compound, functional, remark, result
β-AlGaO3/β-Al0.25In0.25Ga1.5O3 heterostructure (substrate: β-Al0.75In0.25GaO3(001)), an ML model of a dielectric-dependent hybrid + spin-orbit coupling, this method failed a lab check, hole barrier from β-AlGaO3 into β-Al0.25In0.25Ga1.5O3 -0.12 eV
β-Ga1.75In0.25O3/β-Ga0.5Al1.5O3 heterostructure (substrate: β-Al0.25In0.25Ga1.5O3(001)), an ML model of a dielectric-dependent hybrid + spin-orbit coupling, this method failed a lab check, hole barrier from β-In0.25Ga1.75O3 into β-Al1.5Ga0.5O3 0.26 eV
PbSnO3/KTaO3 heterostructure (substrate: BaHf0.5Sn0.5O3(001)), an ML model of a dielectric-dependent hybrid + spin-orbit coupling, this method failed a lab check, hole barrier from PbSnO3 into KTaO3 0.31 eV
Na0.5K0.5TaO3/Ba0.5Sr0.5Zr0.25Ti0.75O3 heterostructure (substrate: LaGaO3(001)), an ML model of a dielectric-dependent hybrid + spin-orbit coupling, this method failed a lab check, hole barrier from K0.5Na0.5TaO3 into Ba0.5Sr0.5Zr0.25Ti0.75O3 -0.32 eV
SrZrO3/LaSc0.5Al0.5O3 heterostructure (substrate: NdScO3(001)), an ML model of a dielectric-dependent hybrid + spin-orbit coupling, this method failed a lab check, hole barrier from SrZrO3 into LaAl0.5Sc0.5O3 -0.51 eV
AgNbO3/PbSnO3 heterostructure (substrate: KTaO3(001)), an ML model of a dielectric-dependent hybrid + spin-orbit coupling, this method failed a lab check, hole barrier from AgNbO3 into PbSnO3 0.29 eV
Pb0.5Sr0.5SnO3/KTaO3 heterostructure (substrate: Ba0.5Sr0.5HfO3(001)), an ML model of a dielectric-dependent hybrid + spin-orbit coupling, this method failed a lab check, hole barrier from Sr0.5Pb0.5SnO3 into KTaO3 0.26 eV
Ba0.5Sr0.5Hf0.25Sn0.75O3/LaSc0.5Al0.5O3 heterostructure (substrate: BaZrO3(001)), an ML model of a dielectric-dependent hybrid + spin-orbit coupling, this method failed a lab check, hole barrier from Ba0.5Sr0.5Hf0.25Sn0.75O3 into LaAl0.5Sc0.5O3 -0.52 eV
β-Ga0.75Al1.25O3/β-Al0.25In0.5Ga1.25O3 heterostructure (substrate: β-Al1.25Ga0.75O3(010)), an ML model of a dielectric-dependent hybrid + spin-orbit coupling, this method failed a lab check, hole barrier from β-Al1.25Ga0.75O3 into β-Al0.25In0.5Ga1.25O3 -0.31 eV
PbTiO3/Bi0.5La0.5ScO3 heterostructure (substrate: SrTiO3(001)), an ML model of a dielectric-dependent hybrid + spin-orbit coupling, this method failed a lab check, hole barrier from PbTiO3 into La0.5Bi0.5ScO3 0.21 eV
β-Ga0.5Al1.5O3/β-Ga2O3 heterostructure (substrate: β-Ga2O3(−201)), an ML model of a dielectric-dependent hybrid + spin-orbit coupling, this method failed a lab check, hole barrier from β-Al1.5Ga0.5O3 into β-Ga2O3 -0.35 eV
KNbO3/Sr0.5Pb0.5Zr0.75Ti0.25O3 heterostructure (substrate: BaTiO3(001)), an ML model of a dielectric-dependent hybrid + spin-orbit coupling, this method failed a lab check, hole barrier from KNbO3 into Sr0.5Pb0.5Zr0.75Ti0.25O3 -0.90 eV
β-Al0.25In0.25Ga1.5O3/β-Al1.25Ga0.75O3 on β-Al1.5In0.5O3(−201), an ML model of a dielectric-dependent hybrid + spin-orbit coupling, this method failed a lab check, hole barrier from β-Al0.25In0.25Ga1.5O3 into β-Al1.25Ga0.75O3 0.39 eV
K0.5Na0.5Ta0.5Nb0.5O3/SrHfO3 heterostructure (substrate: Ba0.5Pb0.5HfO3(001)), an ML model of a dielectric-dependent hybrid + spin-orbit coupling, this method failed a lab check, hole barrier from K0.5Na0.5Ta0.5Nb0.5O3 into SrHfO3 0.70 eV
PbZr0.75Ti0.25O3/AgTaO3 on Ba0.5Pb0.5Sn0.5Ti0.5O3(001), an ML model of a dielectric-dependent hybrid + spin-orbit coupling, this method failed a lab check, hole barrier from PbZr0.75Ti0.25O3 into AgTaO3 0.30 eV
β-Al0.75In0.5Ga0.75O3/β-Sc0.25Lu0.75GaO3 heterostructure (substrate: β-Al1.25In0.25Ga0.5O3(010)), an ML model of a dielectric-dependent hybrid + spin-orbit coupling, this method failed a lab check, hole barrier from β-Al0.75In0.5Ga0.75O3 into β-Lu0.75Sc0.25GaO3 -0.24 eV
Ag0.5K0.5NbO3/BiIn0.5Ga0.5O3 heterostructure (substrate: SrTiO3(001)), an ML model of a dielectric-dependent hybrid + spin-orbit coupling, this method failed a lab check, hole barrier from K0.5Ag0.5NbO3 into BiGa0.5In0.5O3 -0.41 eV
Na0.5K0.5NbO3/PbTiO3 heterostructure (substrate: NdScO3(001)), an ML model of a dielectric-dependent hybrid + spin-orbit coupling, this method failed a lab check, hole barrier from K0.5Na0.5NbO3 into PbTiO3 -0.93 eV
CaHfO3/BaTi0.5Zr0.5O3 heterostructure (substrate: SrTiO3(001)), an ML model of a dielectric-dependent hybrid + spin-orbit coupling, this method failed a lab check, hole barrier from CaHfO3 into BaZr0.5Ti0.5O3 -0.25 eV
β-Al0.75In0.25GaO3/β-Al1.25Ga0.75O3 on β-Al1.5In0.25Ga0.25O3(001), an ML model of a dielectric-dependent hybrid + spin-orbit coupling, this method failed a lab check, hole barrier from β-Al0.75In0.25GaO3 into β-Al1.25Ga0.75O3 0.22 eV
Ag0.5K0.5TaO3/LaLu0.25Al0.75O3 heterostructure (substrate: SrZr0.25Ti0.75O3(001)), an ML model of a dielectric-dependent hybrid + spin-orbit coupling, this method failed a lab check, hole barrier from K0.5Ag0.5TaO3 into LaAl0.75Lu0.25O3 0.00 eV
La0.5Bi0.5ScO3/CaZrO3 on PrScO3(001), an ML model of a dielectric-dependent hybrid + spin-orbit coupling, this method failed a lab check, hole barrier from La0.5Bi0.5ScO3 into CaZrO3 1.21 eV
LaScO3/KTaO3 heterostructure (substrate: Sr0.5Ca0.5ZrO3(001)), an ML model of a dielectric-dependent hybrid + spin-orbit coupling, this method failed a lab check, hole barrier from LaScO3 into KTaO3 -0.08 eV
Ba0.5Pb0.5ZrO3/PbZrO3 on Ba0.5Pb0.5TiO3(001), an ML model of a dielectric-dependent hybrid + spin-orbit coupling, this method failed a lab check, hole barrier from Ba0.5Pb0.5ZrO3 into PbZrO3 -0.14 eV